Machine-learning estimates, not calculations

Within surrogate r2SCAN+rVV10, Yb (100) on MgCu2 (100) is found to have a work of separation of 2.09 J/m².

Within surrogate r2SCAN+rVV10, P63/mmc Ti2InN(0001) on R-3 CaSnO3(0001) (remark: this method failed a lab check: work of separation) is found to have a work of separation of 2.61 J/m².

Ag (110) on hexagonal C (0001) was studied in surrogate r2SCAN+rVV10, where its work of separation equals 0.47 J/m².

MoN (10-10) on CrB4 (101) was studied in surrogate r2SCAN+rVV10, where its work of separation equals 4.21 J/m².

HgCdO2 (100) on CaSO4 (001) was studied in surrogate r2SCAN+rVV10, where its work of separation equals 0.47 J/m².

Ta (110) on As2Te3 (201) was studied in surrogate r2SCAN+rVV10 (remark: this method failed a lab check: work of separation), where its work of separation equals 2.95 J/m².

Within surrogate r2SCAN+rVV10, R-3m Ti8C5(01-12) on Fm-3m HoS(100) is found to have a work of separation of 1.7 J/m².

P63/mmc Ti2AlN(0001) on Fd-3m ZnGa2O4(111) was studied in surrogate r2SCAN+rVV10 (remark: this method failed a lab check: work of separation), where its work of separation equals 3.71 J/m².

Within surrogate r2SCAN+rVV10, W2B (101) on TaS2 (0001) is found to have a work of separation of 2.38 J/m².

Within surrogate r2SCAN+rVV10, PdHg (101) on PtSn2 (110) is found to have a work of separation of 1.65 J/m².

Within surrogate r2SCAN+rVV10, I41/amd Sn(110) on Fm-3m NaCl(100) (remark: this method failed a lab check: work of separation) is found to have a work of separation of 0.24 J/m².

Within surrogate r2SCAN+rVV10, LuNbO4 (22-1) on SrS2 (100) is found to have a work of separation of 1.03 J/m².